Predictions of a model fitted to DFT for possibly hypothetical materials

| Formula | Symmetry | System | Functional | Remark | Result |
|---|---|---|---|---|---|
| film of cubic CaS(100) on tetragonal SnO$_{2}$(100) | - | - | ML-r2SCAN+rVV10 with HSE06 band edges | - | VBO (CaS relative to SnO$_{2}$) 2.56 eV |
| Mg$_{3}$ZrRh$_{4}$ | P4/mmm, No. 123 | - | ML-r2SCAN | - | estimated band gap 0.00 eV |
| NaMgIrH$_{6}$ | P4/nmm, No. 129 | vacant Na site, in the growth that favours it most | ML-r2SCAN with HSE06 band edges | further charges may be stable | defect formation energy at mid-gap 1.50 eV |
| La$_{3}$FeTl | P6$_{3}$/mmc, No. 194 | - | ML-r2SCAN | - | shear modulus 17.8 GPa |
| La3Ru2Au | Pnma | - | ML-r2SCAN | - | heat of formation -0.43 eV/atom |
| B$_{6}$SbAsP$_{6}$ | C2, No. 5 | - | ML-r2SCAN | - | heat of formation -0.23 eV/atom |
| Y$_{7}$ZrMo$_{4}$N$_{16}$ | Pm, No. 6 | (001)-oriented surface | ML-r2SCAN | - | surface energy γ 1.35 J/m^2 |
| SrAg4Sb2 | R-3m | neutral Sr vacancy, Sr-rich | ML-r2SCAN | - | E$_{form}$ 2.96 eV |